Estimates, from a fitted model

Columns: ML-estimated enthalpy of formation [eV per atom]; ML-estimated thermal conductivity [W/(m K)]
Rb3CoI6N12 is -0.18, 1.07
Li1.1Ge0.9 (Fd-3m, #227) is -0.29, 2.01
YRu is -0.36, 69
YbSi (Cmcm, #63) is -0.73, 14.2
C3H6P4I6 is 0.02, 1.77
Eu3SiPtS3 is -1.78, 1.48
NbO3 (Pm-3m, #221) is -2.55, 10.9
YbEu is -0.08, 1.74
SnPd0.3Ni0.7 is -0.37, 46.0
BaAu2S4 is -0.75, 0.93
Br5Zr is -1.42, 0.84
KBi is -0.44, 4.20
F6Li2Ni (Fm-3m, #225) is -2.33, 2.82
AlCo2Ni is -0.31, 84
Co2MoAl (Fm-3m, #225) is -0.27, 22.3
LaGaH6 is -0.24, 2.96